Surrogate-model predictions

Task: estimate the ML-estimated r2SCAN+rVV10 result for Pnma Cs2S(001) on I-42d MgGeP2(001).
Answer: work of separation 0.5 J/m²